# Predictions of a model fitted to DFT for known or invented materials (not first-principles results)

When O on S's site in Co2Ge3S3 (space group R-3) (in the growth that favours it most) is calculated with ML-r2SCAN with HSE06 band edges (remark: further charges may be stable), the defect formation energy ΔHD,q (q = 0, EF = EV) is 1.43 eV.